ML-r²SCAN with hybrid band edges predicts that 4H-SiC with an a-Sm0.5Mg0.5O1.71V0.19 overlayer (remark: a learned potential made the glass; this method failed a lab check; 4f levels left out) has an electron barrier of -0.11 eV.

ML-r²SCAN with hybrid band edges predicts that amorphous Dy0.6Hf0.4O1.46N0.16 on monolayer MoS2 (remark: a learned potential made the glass; this method failed a lab check; 4f levels left out) has an electron barrier of 3.07 eV.

ML-r²SCAN with hybrid band edges predicts that single-layer WS2 with an a-In0.7Ga0.3O1.5 overlayer (remark: a learned potential made the glass; this method failed a lab check) has an electron barrier of -1.13 eV.

ML-r²SCAN with hybrid band edges gives single-layer MoTe2 with an a-Nb0.8Si0.2O1.75N0.44 overlayer (remark: a learned potential made the glass; this method failed a lab check) an electron barrier of -0.24 eV.

ML-r²SCAN with hybrid band edges gives GaN with an a-Zn0.8Hf0.2S1.2 overlayer (remark: a learned potential made the glass; this method failed a lab check) an electron barrier of 1.19 eV.

ML-r²SCAN with hybrid band edges predicts that single-layer MoS2 with an a-Ti0.7Mg0.3O1.7 overlayer (remark: a learned potential made the glass; this method failed a lab check) has an electron barrier of 1.16 eV.

ML-r²SCAN with hybrid band edges gives GaN with an a-Ti0.8N0.2O2.1 overlayer (remark: a learned potential made the glass; this method failed a lab check) an electron barrier of 0.70 eV.

ML-r²SCAN with hybrid band edges predicts that GaN with an a-Nd0.8Ti0.2O1.6 overlayer (remark: a learned potential made the glass; this method failed a lab check; 4f levels left out) has an electron barrier of 1.57 eV.

ML-r²SCAN with hybrid band edges gives amorphous Ti0.8Hf0.2O2 on InGaAs2 (remark: a learned potential made the glass; this method failed a lab check) an electron barrier of 1.57 eV.

ML-r²SCAN with hybrid band edges gives single-layer WSe2 with an a-La0.8Mg0.2O1.4 overlayer (remark: a learned potential made the glass; this method failed a lab check) an electron barrier of 3.08 eV.

ML-r²SCAN with hybrid band edges gives Ga2AsSb with an a-SnO2 overlayer (remark: a learned potential made the glass; this method failed a lab check) an electron barrier of -0.82 eV.

ML-r²SCAN with hybrid band edges predicts that GaN with an a-Mg0.5Y0.5O1.07N0.12 overlayer (remark: a learned potential made the glass; this method failed a lab check) has an electron barrier of 1.02 eV.

ML-r²SCAN with hybrid band edges gives GaN with an a-Ga0.5Sc0.5O1.29La0.14 overlayer (remark: a learned potential made the glass; this method failed a lab check) an electron barrier of 1.17 eV.

ML-r²SCAN with hybrid band edges predicts that amorphous Zr0.6Sn0.4O2 on 4H-SiC (remark: a learned potential made the glass; this method failed a lab check) has an electron barrier of -0.54 eV.

ML-r²SCAN with hybrid band edges gives amorphous Y0.7Al0.3O0.91N0.39 on GaN (remark: a learned potential made the glass; this method failed a lab check) an electron barrier of 1.18 eV.

ML-r²SCAN with hybrid band edges predicts that 4H-SiC with an a-Si0.8In0.2N1.27 overlayer (remark: a learned potential made the glass; this method failed a lab check) has an electron barrier of 0.38 eV.

ML-r²SCAN with hybrid band edges gives amorphous Si1O1.71N0.19 on monolayer MoS2 (remark: a learned potential made the glass; this method failed a lab check) an electron barrier of 3.05 eV.

ML-r²SCAN with hybrid band edges predicts that InP with an a-Pr0.6Ga0.4O0.91N0.39 overlayer (remark: a learned potential made the glass; this method failed a lab check; 4f levels left out) has an electron barrier of 1.62 eV.

ML-r²SCAN with hybrid band edges predicts that amorphous B0.9Al0.1O1.29N0.14 on 4H-SiC (remark: a learned potential made the glass; this method failed a lab check) has an electron barrier of 3.22 eV.

ML-r²SCAN with hybrid band edges predicts that amorphous Al0.7B0.3O0.91N0.39 on monolayer WS2 (remark: a learned potential made the glass; this method failed a lab check) has an electron barrier of 1.97 eV.

ML-r²SCAN with hybrid band edges predicts that 4H-SiC with an a-Y0.5Ba0.5O0.76N0.33 overlayer (remark: a learned potential made the glass; this method failed a lab check) has an electron barrier of -0.57 eV.

ML-r²SCAN with hybrid band edges gives Si with an a-Hf0.7La0.3O1.85 overlayer (remark: a learned potential made the glass; this method failed a lab check) an electron barrier of 1.69 eV.

ML-r²SCAN with hybrid band edges predicts that single-layer WSe2 with an a-Zr0.7Nb0.3O2.15 overlayer (remark: a learned potential made the glass; this method failed a lab check) has an electron barrier of 0.31 eV.

ML-r²SCAN with hybrid band edges predicts that single-layer WSe2 with an a-Ho2Hf2O7 overlayer (remark: a learned potential made the glass; this method failed a lab check; 4f levels left out) has an electron barrier of 2.30 eV.

ML-r²SCAN with hybrid band edges predicts that GaN with an a-Zr0.6Ga0.4O1.54N0.17 overlayer (remark: a learned potential made the glass; this method failed a lab check) has an electron barrier of 1.25 eV.

ML-r²SCAN with hybrid band edges gives Ge with an a-SiO0.8P0.8 overlayer (remark: a learned potential made the glass; this method failed a lab check) an electron barrier of 2.16 eV.

ML-r²SCAN with hybrid band edges gives amorphous AlN on monolayer MoSe2 (remark: a learned potential made the glass; this method failed a lab check) an electron barrier of 1.19 eV.

ML-r²SCAN with hybrid band edges predicts that GaP with an a-Si0.9Nb0.1O2.05 overlayer (remark: a learned potential made the glass; this method failed a lab check) has an electron barrier of 2.27 eV.

ML-r²SCAN with hybrid band edges predicts that InAs with an a-Ta2O5 overlayer (remark: a learned potential made the glass; this method failed a lab check) has an electron barrier of 2.59 eV.

ML-r²SCAN with hybrid band edges predicts that single-layer MoS2 with an a-Ca0.5Ta0.5O1.5N0.17 overlayer (remark: a learned potential made the glass; this method failed a lab check) has an electron barrier of 2.59 eV.

ML-r²SCAN with hybrid band edges gives 4H-SiC with an a-Sr0.7La0.3O0.84N0.21 overlayer (remark: a learned potential made the glass; this method failed a lab check) an electron barrier of -0.80 eV.

ML-r²SCAN with hybrid band edges predicts that InGaAs2 with an a-Er0.5P0.5O1.71N0.19 overlayer (remark: a learned potential made the glass; this method failed a lab check; 4f levels left out) has an electron barrier of 4.06 eV.